At the ML-r²SCAN+rVV10 with HSE06 band edges level, the Y<sub>3</sub>TaO<sub>7</sub> (100)/Bi<sub>2</sub>Al<sub>4</sub>O<sub>9</sub> (010) heterojunction shows a valence offset (film less substrate) of 0.18 eV. At the ML-r²SCAN+rVV10 with HSE06 band edges level, the MgCN<sub>2</sub> (01-12)/GaSb (110) heterojunction shows a valence offset (film less substrate) of -2.27 eV.